These calculated values have been blurred a little, so none is exact

| formula | case | functional | Eb (positive means attraction) for (Lu_{Hf}-Zr_{Hf})^{0} formed from Lu_{Hf}^{0} + Zr_{Hf}^{0} [eV] |
|---|---|---|---|
| baddeleyite-type hafnium dioxide | zirconium atom occupying a hafnium lattice site neighboring a lutetium atom occupying a hafnium lattice site | approximate HSE06 | 0.18 |